We used a machine-learned model to estimate what the named method would give for every value below; these are not calculations or measurements. Some random noise has been added.

Note on the 1NN complex of a single Fe interstitial with Ga occupying one Ge site in GeO2 (P42/mnm): defect-pair binding energy (all species neutral, positive for attraction) with ML-estimated HSE06 is 4.1 eV.
In ML-estimated HSE06, the total vacancy-dopant binding energy associated with a cluster of one N and two Be substituted next to a vacancy in Ge (remark: all defects neutral) is 2.9 eV.
Our ML-estimated HSE06 estimate of the defect-defect binding energy for an extra Ag atom between lattice sites and an extra O atom between lattice sites on neighbouring sites in rutile SnO2 (remark: all defects neutral) is 1.3 eV.
Question: For a pair of adjacent defects in zinc-blende CdTe comprising substitutional Al on the Cd site and Br occupying one Te site, what is the neutral-state binding energy in ML-estimated HSE06? Answer: -0.3 eV.
The ML-estimated r2SCAN value of the relaxed interfacial work of separation for Cu(001) on C-ended tungsten carbide-type WC(0001) with 7.8 atoms of C per square nanometre trapped beneath the film (remark: not checked against measurements) is about 1.6 J/m2.
If ML-estimated r2SCAN is used for Sn substituting for Si at the boundary between Si(001) and a film of Hf5Ge3 (remark: an idealized interface), the resulting dopant segregation energy (best interface site relative to the semiconductor interior, negative if the interface is preferred) is about -0.54 eV.
The table lists the ML-estimated HSE06 neutral-pair binding energy (positive when the pair is more stable than its separate neutral parts) for the first-neighbour pair formed by Nb at an interstitial site and the C_Ge substitutional defect in Ge (Fd-3m) as 1.46 eV.
Note on RuAl(110) in contact with YAlO3(100) (orthorhombic perovskite structure) across an interface containing Cl impurities at 9.2e14 cm⁻² (remark: this method failed a lab check: a work of adhesion's change between two substrates): relaxed film-substrate work of separation with ML-estimated r2SCAN+rVV10 is 0.43 J/m².
Here the segregation energy (dopant energy at the best interface site minus that inside the semiconductor) for Ga occupying one Si site placed at the CoSi2-on-Si(111) interface (remark: an idealized interface) is given by ML-estimated r2SCAN as about -0.4 eV.
Method: ML-estimated r2SCAN; property: segregation energy (best interface site versus semiconductor bulk, negative values favour pile-up); structure: Bi on the Ge sublattice in the interfacial region of amorphous Zr0.8Sc0.2O1.9/Ge(001) (remark: an idealized interface; a learned potential made the glass); value: about -0.56 eV.
According to ML-estimated HSE06, the interstitial detachment energy (cost of moving the added interstitial far from the cluster, all species neutral) for germanium containing the B interstitial attached to a vacancy whose nearest neighbours include four Si equals 6.1 eV.
For the nearest-neighbour configuration of a vacant Ti site and P occupying one Sr site in SrTiO3 (I4/mcm), the neutral-pair binding energy (positive when the pair is more stable than its separate neutral parts) at the ML-estimated HSE06 level of theory is 7.2 eV.
Entry for fluorite-type ThO2(110) coated with Ga(010), with Mn at a coverage of 1/2 ML at the boundary (remark: this method failed a lab check: a work of adhesion's change between two substrates): ML-estimated r2SCAN+rVV10 film-substrate work of separation (including relaxation, with the impurity remaining on the surface where it is more stable) = 0.9 J/m2.
For reference, the ML-estimated r2SCAN+rVV10 relaxed work of adhesion for Bi(0001) on Pd2Si(0001) (Fe2P structure) with F at 4.8 atoms per nm² between them (remark: this method has passed no lab check, and failed one on pairs that react) is 0.74 J/m2.
Evaluating the relaxed work of separation (impurity left on the energetically preferred surface) for Cu(111) on B-ended CuAl2-type Mo2B(001) with Mn impurities at 9.0e14 cm⁻² where the two meet (remark: not checked against measurements) with ML-estimated r2SCAN gives about 3.5 J/m2.
The interfacial work of separation (both surfaces relaxed, impurity retained by the one that binds it more strongly) obtained with ML-estimated r2SCAN+rVV10 for the Ca(001)/B-ended ZrB2(0001) (aluminium diboride structure) junction incorporating 1.57 ML of Mn (remark: this method has passed no lab check, and failed one on pairs that react) is 2.9 J/m2.
